crystal, space group, case, functional, energy of formation [eV]
Be₂W₃O₈, "P6₃mc, no. 186", "neutral missing O atom (v_O), O-rich", ML-DFT (r2SCAN), 5.4
Mg₃Sb₂O, "Pbam, no. 55", "neutral missing O atom (v_O), O-rich", ML-r²SCAN+rVV10, 5.5